Estimates from a network trained on simulations for real and hypothetical materials

Calculations on C₃O₆N₈ [P2₁2₁2, No. 18] (at 300 K) with ML-DFT (r2SCAN) yield a lattice thermal conductivity κ_pure of isotopically pure material of 2.06 W m⁻¹ K⁻¹. Calculations on MnCa₃O₄ [C2/m, No. 12] (at 300 K) with ML-r²SCAN+U yield a lattice thermal conductivity κ_pure of isotopically pure material of 5.2 W m⁻¹ K⁻¹. With ML-r²SCAN+rVV10, we obtain for AgAl3As2Se2 [P-4m2] a mean κ_lat at 300 K with no phonon–isotope scattering (r2SCAN phonon BTE) of 2.58 W m⁻¹ K⁻¹. Calculations on InAsSe2S2 [P1] (at 300 K) with ML-r²SCAN+rVV10 yield a lattice thermal conductivity κ_pure of isotopically pure material of 2.36 W m⁻¹ K⁻¹. Calculations on Be₂MgSb₂ [P3̄m1, No. 164] (at 300 K) with ML-DFT (r2SCAN) yield a lattice thermal conductivity κ_pure of isotopically pure material of 7.0 W m⁻¹ K⁻¹. Calculations on TiInGePSe₆ [R3, No. 146] (at 300 K) with ML-DFT (r2SCAN) yield a lattice thermal conductivity κ_pure of isotopically pure material of 1.81 W m⁻¹ K⁻¹. Calculations on LiAlGe [F-43m] (temperature: 300) with ML-r²SCAN+rVV10 yield a mean κ_lat at 300 K with no phonon–isotope scattering (r2SCAN phonon BTE) of 21.5 W m⁻¹ K⁻¹. With ML-DFT (r2SCAN), we obtain for ScBeAl2In7SnN12 [Cm] a mean κ_lat at 300 K with no phonon–isotope scattering (r2SCAN phonon BTE) of 28.1 W m⁻¹ K⁻¹.